Surrogate-model predictions

At the ML-estimated r2SCAN+rVV10 level, Fd-3m MgCu2 (100)/Pm-3m MgAg (100) shows a work of separation (WoS) of 2.29 J m⁻². At the ML-estimated r2SCAN+rVV10 level, Fm-3m HoS (100)/I-42d CuInS2 (101) (remark: this method failed a lab check: work of separation) shows a work of separation (WoS) of 1.17 J m⁻². According to ML-estimated r2SCAN+rVV10, Fm-3m ThO2 (110)/P6_3/mmc SrAgP (10-10) has a work of separation (WoS) of 0.69 J m⁻². At the ML-estimated r2SCAN+rVV10 level, Pm-3m CoAl(110) on Pnma ZrPtGe(100) shows a work of separation (WoS) of 3.65 J m⁻². At the ML-estimated r2SCAN+rVV10 level, Fm-3m Co2MnAl (100)/I4/mmm Ca2ZnN2 (001) (remark: this method failed a lab check: work of separation) shows a work of separation (WoS) of 2 J m⁻². According to ML-estimated r2SCAN+rVV10, Pm-3n Mo3Ge (111)/Pbcn Mo2C (101) has a work of separation (WoS) of 5.12 J m⁻². At the ML-estimated r2SCAN+rVV10 level, I4/mmm Na4OI2(001) on I-42m Cu2CdSnTe4(001) shows a work of separation (WoS) of 0.28 J m⁻². According to ML-estimated r2SCAN+rVV10, Pm-3m ScAl3 (111)/R-3m CuAlO2 (01-12) (remark: this method failed a lab check: work of separation) has a work of separation (WoS) of 1.27 J m⁻². According to ML-estimated r2SCAN+rVV10, P6_3/mmc TiSe (10-10)/I-42d AgInSe2 (101) (remark: this method failed a lab check: work of separation) has a work of separation (WoS) of 0.83 J m⁻². According to ML-estimated r2SCAN+rVV10, Pm-3m Cu3Au (111)/P6/mmm ScB2 (10-11) has a work of separation (WoS) of 3.02 J m⁻². At the ML-estimated r2SCAN+rVV10 level, Pbcn W2C (101)/Fm-3m Cu (110) shows a work of separation (WoS) of 4.08 J m⁻². According to ML-estimated r2SCAN+rVV10, P6_3/mmc Pr (0001)/P4_2/mnm FeF2 (001) (remark: this method failed a lab check: work of separation) has a work of separation (WoS) of 2.58 J m⁻².